Crystal  Space group  System  Method  Result
monoclinic Ca<sub>2</sub>RhSi  #11  (10-1)-oriented surface  an ML model of the study of adsorption in HSE06 (starting from r²SCAN's structures)  E<sub>ad</sub> of Cl using HSE06 -2.63 eV
rhombohedral Zr<sub>3</sub>Se<sub>5</sub>  #166  (0001)-oriented surface  ML-r²SCAN+rVV10  work function φ 4.75 eV